A fitted model's guesses for real and hypothetical materials.

ML-DFT (r2SCAN) run on Ta4NbMo5 in P4/mmm, neutral Ta vacancy, Ta-rich finished: formation energy = 3.88 eV
ML-DFT (r2SCAN) run on CaCu4Ga2 in #136, V_{Ca} (q = 0) defect, Ca-rich finished: formation energy = 2.91 eV
ML-DFT (r2SCAN) run on Ni3Ta2O8 in #64, V_{Ta} (q = 0) defect, Ta-rich finished: formation energy = 13.73 eV
ML-DFT (r2SCAN) run on Li3Ag3O8 in #15, V_{O} (q = 0) defect, O-rich finished: formation energy = 0.04 eV
ML-r2SCAN+rVV10 run on NaCuBi in #129, V_{Bi} (q = 0) defect, Bi-rich finished: formation energy = 1.25 eV
ML-hybrid DFT (HSE06) run on RaGeTeO6 in P-6c2, neutral O vacancy, O-rich finished: formation energy = 2.93 eV
ML-r2SCAN+rVV10 run on La6ZnSb2 in #189, V_{Zn} (q = 0) defect, Zn-rich finished: formation energy = 1.23 eV
ML-DFT (r2SCAN) run on Sn2GeO6 in P21/c, neutral O vacancy, O-rich finished: formation energy = 4.26 eV
ML-DFT (r2SCAN) run on Ag3Ti4O14 in #166, V_{O} (q = 0) defect, O-rich finished: formation energy = -0.48 eV
ML-DFT (r2SCAN) run on Ti7Zn3Ni4Sn8Mo14 in #225, V_{Ti} (q = 0) defect, Ti-rich finished: formation energy = 1.67 eV
ML-DFT (r2SCAN) run on GaN (gallium nitride) in #187, V_{N} (q = 0) defect, N-rich finished: formation energy = 3.53 eV
ML-DFT (r2SCAN) run on Sc4Al7GaN12 in Fmm2, neutral Al vacancy, Al-rich finished: formation energy = 7.76 eV
ML-r2SCAN+rVV10 run on YRhGaSb3 in #64, V_{Y} (q = 0) defect, Y-rich finished: formation energy = 3.49 eV
ML-DFT (r2SCAN) run on SrZrN2 in R32, neutral N vacancy, N-rich finished: formation energy = 3.18 eV
ML-DFT (r2SCAN) run on Ni8GaW7 in P-1, neutral Ga vacancy, Ga-rich finished: formation energy = 2.49 eV
ML-r2SCAN+U run on LiVSi2O6 in #15, v_{O} (q = 0) defect, O-rich finished: formation energy = 5.90 eV